# Predictions of a model fitted to DFT for known or invented materials (not calculations)

We ran ML-r2SCAN on LiNbO3 in R3m and found that its gap slope with pressure is -6 meV/GPa.
We ran ML-r2SCAN on ScMoSbO$_6$ in P$\bar{1}$, triclinic and found that its gap slope with pressure is -6 meV/GPa.
We ran ML-r2SCAN on Gd$_2$CF$_2$ in P$\bar{3}$m1, trigonal and found that its gap slope with pressure is -3 meV/GPa.
We ran ML-r2SCAN+rVV10 on Ba$_7$AgAl$_5$Se$_{15}$ in P31c, trigonal and found that its gap slope with pressure is 41 meV/GPa.
When BaCoF$_5$ in C2/c, monoclinic is calculated with ML-r2SCAN+U, the gap slope with pressure is -1 meV/GPa.
When CaV$_2$Se$_4$ in Cmcm, orthorhombic is calculated with ML-r2SCAN+U, the gap slope with pressure is -13 meV/GPa.
When Cu$_3$W(PO$_4$)$_4$ in Pm, monoclinic is calculated with ML-r2SCAN, the gap slope with pressure is -10 meV/GPa.
When Sc$_{12}$O$_{13}$ in P1, triclinic is calculated with ML-r2SCAN+U, the gap slope with pressure is -8 meV/GPa.
When NdWBO$_6$ in P2$_1$, monoclinic is calculated with ML-r2SCAN (remark: 4f levels left out), the gap slope with pressure is -15 meV/GPa.
We ran ML-r2SCAN+rVV10 on Fe$_{10}$H$_{12}$Ni$_2$N$_{10}$O$_2$ in P2$_1$/c, monoclinic and found that its gap slope with pressure is -17 meV/GPa.
We ran ML-r2SCAN+rVV10 on Ag$_2$InGaTe$_2$La$_2$ in C2, monoclinic and found that its gap slope with pressure is -29 meV/GPa.
When RaSr$_2$Ac$_3$Mg$_3$Ru$_3$O$_{18}$ in P$\bar{1}$, triclinic is calculated with ML-r2SCAN, the gap slope with pressure is -6 meV/GPa.